Surrogate-model predictions for possibly hypothetical materials (not simulated directly).

ML-HSE06 predicts that KGe2Si5Sb [R3m] has a predicted band gap of 0.56 eV.
ML-HSE06 gives MgScZnBiO6 [R3] a predicted band gap of 3.19 eV.
ML-HSE06 gives Na3Sr2UTe6 [C2/m] a predicted band gap of 1.46 eV.
ML-HSE06 gives C11H12BrN [P2_1] a predicted band gap of 4.42 eV.
ML-HSE06 gives Rb4OsO4 [I4/m] a predicted band gap of 2.33 eV.
ML-HSE06 gives K(O2)F2 [C2/m] a predicted band gap of 2.47 eV.
ML-HSE06 predicts that LiSm2Y2Ta3Te5Se6 [Fddd] (remark: 4f levels left out) has a predicted band gap of 0.46 eV.
ML-HSE06 gives BiTeF [P3m1] a predicted band gap of 1.49 eV.
ML-HSE06 predicts that SrTi2O5 [Pnma] has a predicted band gap of 4.72 eV.
ML-HSE06 gives ThS2F2 [C2/m] a predicted band gap of 2.68 eV.
ML-HSE06 gives Li2SrPuCl8 [P-1] a predicted band gap of 2.50 eV.
ML-HSE06 gives TmInSe [P4/nmm] (remark: 4f levels left out) a predicted band gap of 0.00 eV.
ML-HSE06 predicts that Mn2Sb2O7 [Fd-3m] has a predicted band gap of 1.55 eV.
ML-HSE06 predicts that Ca10Sb4O3 [I4/mmm] has a predicted band gap of 0.00 eV.
ML-HSE06 predicts that B2O3 [C2] has a predicted band gap of 8.13 eV.
ML-PBE0 gives NaLaO2 [R-3m] a predicted band gap of 5.99 eV.
ML-DD-r2SCANH with spin-orbit coupling gives Ba5B4TeO14 [P-1] a predicted band gap of 6.78 eV.
ML-GW (G0W0 from r2SCAN) gives Ca7H12Cl2 [P-6] a predicted band gap of 6.09 eV.
ML-HSE06 predicts that Fr3KAg2H6 [P-3m1] has a predicted band gap of 2.83 eV.
ML-HSE06 gives Au3SnO4 [P-43m] a predicted band gap of 0.00 eV.
ML-HSE06 predicts that C8H14F3PS [P-1] has a predicted band gap of 4.99 eV.
ML-HSE06 predicts that CsKTe2 [Pbam] has a predicted band gap of 1.58 eV.
ML-HSE06 gives SrGe2Si2As2 [R-3m] a predicted band gap of 0.12 eV.
ML-GW (G0W0 from r2SCAN) predicts that LaZr7Sc7CrCo7O38 [C2/c] has a predicted band gap of 2.39 eV.
ML-HSE06 predicts that Bi2CaMoO6 [P21/c] has a predicted band gap of 1.50 eV.
ML-HSE06 predicts that ordered KHg0.5Zn1.5F6 [P2_1/m] has a predicted band gap of 0.14 eV.
ML-HSE06 predicts that TlYHgS3 [Cmcm] has a predicted band gap of 2.35 eV.
ML-HSE06 predicts that HfMoCo2Si2 [Pmc2_1] has a predicted band gap of 0.00 eV.
ML-HSE06 predicts that ZnAlMoO4 [P-4m2] has a predicted band gap of 2.78 eV.
ML-QSGW predicts that CrBS2 [I-42d] has a predicted band gap of 1.72 eV.
ML-HSE06 gives RbLiSeF6 [P312] a predicted band gap of 5.89 eV.
ML-G0W0 with spin-orbit coupling gives Ba2Ce2O5 [Pbam] a predicted band gap of 1.48 eV.